Rough figures, taken from calculations and perturbed at random

4H-SiC, Sc on Si's site next to a vacancy of Si by approximate HSE06 (remark: Sc_Si–v_Si(-4) may not be converged; Sc_Si–v_Si can rearrange into a lower defect; v_Si(-4) may not be converged; v_Si can rearrange into a lower defect) => binding energy at E_F = the conduction band's bottom -1.21 eV